A machine-learned model estimated all of the following values to approximate the stated functional; they are not calculations or measurements. Some random noise has been added.

Surrogate r2SCAN+rVV10 | Ru(0001) in contact with YVO4(100) (zircon structure) across an interface containing 7.9 atoms of O per square nanometre (remark: this method failed a lab check: a work of adhesion's change between two substrates) | relaxed work of separation (impurity left on the energetically preferred surface) | about 0.75 J/m²
This section concerns CuPd(110) on rock salt-type VN(001) with a sheet density of 9.3e14 C atoms per cm² between them (remark: not checked against measurements), whose relaxed interfacial work of separation in surrogate r2SCAN is about 0.97 J/m2.
The surrogate r2SCAN+rVV10 relaxed film-substrate work of separation for Pt(111) on tetragonal zirconia-type HfO2(101) with H at a coverage of 0.71 ML between them (remark: this method failed a lab check: a work of adhesion's change between two substrates) is 0.37 J/m².
The surrogate r2SCAN value of the work of adhesion (energy per area to part the interface into relaxed surfaces, leaving the impurity where the energy is lower) for In(101) on rock salt-type TiN(110) with 12.5 atoms/nm² of O where the two meet (remark: not checked against measurements) is 0.9 J/m².
Turning to RuAl(110) on TaB(111) (CrB structure) with B at a coverage of 0.44 ML between them (remark: not checked against measurements), the surrogate r2SCAN work of separation (relaxed, with the impurity staying on whichever surface gives the lower energy) amounts to about 4.2 J/m².
For the interface between Cr(110) and Zr-ended 211 MAX-type Zr2SnC(0001) containing Si at 4.1 atoms per nm² (remark: not checked against measurements), we find the surrogate r2SCAN work of adhesion (energy per area to part the interface into relaxed surfaces, leaving the impurity where the energy is lower) to be 3.6 J/m².
What does surrogate r2SCAN give for the work of separation (relaxed separated slabs minus the joined interface, per unit area, with the impurity on its preferred side) of the Ir(111)/PtCoO2(11-20) (delafossite structure) interface with an amount of Mn equivalent to 0.78 ML (remark: not checked against measurements)? 3.8 J/m2.
Q: What is the surrogate r2SCAN+rVV10 film-substrate work of separation (including relaxation, with the impurity remaining on the surface where it is more stable) for the Ag(111)/Mo-ended Mo3Si(001) (A15 structure) boundary decorated with 9.8 atoms/nm² of F (remark: this method has passed no lab check, and failed one on pairs that react)? A: 0.61 J/m2.
For the work of separation of B-ended aluminium diboride-type ScB2(0001) coated with Sn(100), with 6.3 atoms of F per square nanometre at the boundary (remark: this method has passed no lab check, and failed one on pairs that react), surrogate r2SCAN+rVV10 yields about 1.79 J/m².
The table lists the surrogate r2SCAN relaxed separation energy per unit area for the interface between Rh(111) and La2SiO5(100) (X1 oxyorthosilicate structure) containing 9.5 atoms of B per square nanometre (remark: not checked against measurements) as about 1.77 J/m2.
Evaluating the work of separation after relaxation for Co(0001) on Al-ended 211 MAX-type Ti2AlC(0001) with 5.5 Mn atoms per square nanometre where the two meet (remark: not checked against measurements) with surrogate r2SCAN gives 5.0 J/m².
According to surrogate r2SCAN+rVV10, the interfacial work of separation for the interface between V(110) and fluorite-type PbF2(111) containing Cr impurities at 1.0e15 cm⁻² (remark: this method failed a lab check: a work of adhesion's change between two substrates) equals 1.72 J/m2.
If surrogate r2SCAN+rVV10 is used for the interface between Sn(100) and ZnAl2O4(001) (spinel structure) containing Zr at a dose of 8.5e14 cm^-2 (remark: this method failed a lab check: a work of adhesion's change between two substrates), the resulting relaxed separation work is 2.0 J/m2.
Going by surrogate r2SCAN+rVV10, the relaxed separation work for an overlayer of CuAu(101) on SiC(11-20) (4H structure) with 12.1 atoms of N per square nanometre at the buried interface (remark: this method failed its lab check) should be about 1.24 J/m2.
The surrogate r2SCAN functional places the work of adhesion (energy per area to part the interface into relaxed surfaces, leaving the impurity where the energy is lower) for the Nb(110)/tugarinovite-type MoO2(010) boundary decorated with 2.5e14 S atoms per square centimetre (remark: not checked against measurements) at about 1.7 J/m2.
